Surrogate-model predictions

Cu3Au(100) (Pm-3m)/CoGe(100) (C2/m) interface | ML-estimated r²SCAN+rVV10 | work of separation 2.9 J/m²
Pm-3n Nb3Au(100) on Pnma TiSi(110) | ML-estimated r²SCAN+rVV10 | work of separation 3.8 J/m²
Zr5Al3C(10-10) (P63/mcm)/AgCuS(110) (Cmcm) interface | ML-estimated r²SCAN+rVV10 (remark: this method failed a lab check: work of separation) | work of separation 2.6 J/m²
AlInN2(110) (Pmc21) [wurtzite (10-10)]/RbNdSe2(10-11) (R-3m) interface | ML-estimated r²SCAN+rVV10 | work of separation 0.7 J/m²